Every entry in this file is a machine-learned estimate of what the listed functional would return, not a calculated or measured result. Some random noise has been added.

For the Al(111)/C49-type HfSi2(111) interface with 1.3e15 Zr atoms per square centimetre (remark: not checked against measurements), ML-predicted r2SCAN gives the relaxed adhesion energy (work per area to split the interface, minimized over which surface keeps the impurity) as 2.8 J/m2.
The relaxed separation energy per unit area that ML-predicted r2SCAN+rVV10 assigns to a layer of Sr(111) on a substrate of W-ended tungsten carbide-type WC(0001) with 7.7 atoms of B per square nanometre sandwiched between them (remark: this method has passed no lab check, and failed one on pairs that react) is 2.5 J/m².
Entry for the Sb(0001)/V-ended cubic perovskite-type SrVO3(001) boundary decorated with 9.8e14 O atoms per square centimetre (remark: not checked against measurements): ML-predicted r2SCAN relaxed work of separation (cost per unit area of detaching the film, with the impurity on the more favourable face) = about 1.44 J/m2.
Question: For a film of Al3Sc(111) on SiO2(001) (α-cristobalite structure) with 9.7 N atoms per square nanometre at the interface (remark: not checked against measurements), what is the interfacial work of separation (both surfaces relaxed, impurity retained by the one that binds it more strongly) in ML-predicted r2SCAN? Answer: 2.84 J/m2.
This section concerns the CuAu(101)/tetragonal zirconia-type HfO2(101) interface after the addition of a sheet density of 4.5e14 O atoms per cm² (remark: not checked against measurements), whose relaxed separation energy per unit area in ML-predicted r2SCAN is about 0.9 J/m².
System: the Ir(111)/MoB2(01-12) (rhombohedral MoB2 structure) interface after the addition of 2.3 atoms/nm² of Cl (remark: not checked against measurements); functional: ML-predicted r2SCAN; impurity-modified work of separation: 1.4 J/m².
For the work of separation for LiF(001) (rock salt structure) covered first with an amount of H equivalent to 0.67 ML and then with Mo(110) (remark: not checked against measurements), the ML-predicted r2SCAN value is about 0.1 J/m2.
The relaxed work of separation (impurity left on the energetically preferred surface) for the Au(111)/O-ended PdCoO2(0001) (delafossite structure) junction incorporating B at 0.86 monolayer coverage (remark: this method has passed no lab check, and failed one on pairs that react), according to ML-predicted r2SCAN+rVV10, is 2.3 J/m².
For the TiN(001)/TiSi-ended Ti5Si3(0001) (Mn5Si3 structure) stack with O at a dose of 1.3e15 cm^-2 between the layers (remark: not checked against measurements), ML-predicted r2SCAN gives the relaxed separation energy per unit area as 0.5 J/m2.
ML-predicted r2SCAN | the Cu(111)/Ti2N(111) (anti-rutile structure) boundary decorated with 10.9 Cr atoms per square nanometre (remark: not checked against measurements) | relaxed work of adhesion | 3.32 J/m2
The relaxed adhesion energy (work per area to split the interface, minimized over which surface keeps the impurity) obtained with ML-predicted r2SCAN+rVV10 for the Cu(001)/Mo2C(111) (ζ-Fe2N structure) interface with 0.25 ML of S (remark: this method has passed no lab check, and failed one on pairs that react) is 2.0 J/m².
Turning to an overlayer of Zn(0001) on orthorhombic perovskite-type LaScO3(100) with 6.6e14 atoms/cm² of S at the buried interface (remark: this method failed a lab check: a work of adhesion's change between two substrates), the ML-predicted r2SCAN+rVV10 relaxed separation energy per unit area amounts to about 1.0 J/m2.
